crystal  space group  theory  result
C₁₂H₈I₂GeN₂  C2/c, monoclinic  ML-r²SCAN+rVV10 shifted to the HSE06 gap  birefringence at 589 nm 0.79
CuCrPoO4  P63  ML-r²SCAN+U  lead of parallel spins over the best other order -4 meV per magnetic atom
In₅MgCa₂  I4̄, tetragonal  ML-r²SCAN  colour CIELAB (L*) 87.9
Mn₂SrSi₃CO₁₂  P1, triclinic  ML-r²SCAN+U  hole density of states mass 7.7 m_e
Pd₈AsSb₂  P4/nmm, tetragonal  ML-r²SCAN  reflectance (633 nm) 58.4 %
SnCaSr₄Ge₂Se₈  P1̄, triclinic  ML-r²SCAN+rVV10 and r²SCAN  hole polaron binding 47 meV
RhCu₂GaAl₁₀Nb₆  R3m, rhombohedral  ML-r²SCAN  states at Fermi level 0.363 per eV per atom
Dy₅La₅Si₈  Amm2, orthorhombic  ML-r²SCAN  states at Fermi level 0.589 per eV per atom
platinum(001) on a Co-terminated cobalt monosilicide (111) substrate  -  ML-r²SCAN+rVV10  spacing 1.28 Å
Ca3Ag7Cu4  P-3  ML-r²SCAN  plasmonic quality −ε1/ε2 at 633 nm 1.67
Pd₃Ni₁₁In₃Ti₂Eu  I4/mmm, tetragonal  ML-r²SCAN  reflectance (450 nm) 58.6 %
Th₃H₅N₇O₇  Pc, monoclinic  ML-r²SCAN+rVV10  distance to the next conduction band 0.05 eV
FrMgCoF6  Imma  ML-r²SCAN+U  estimated band gap with spin-orbit coupling 2.41 eV
Mn2Si2WO9  P3121  ML-r²SCAN  hole density of states mass 10.7 m_e
Zn₄La₃Ge₄  I4̄3m, cubic  ML-r²SCAN  vibrational free energy (298 K) -42 meV/atom
Ba4CaAs2Au2O6  I-42m  ML-r²SCAN  Debye temperature 259 K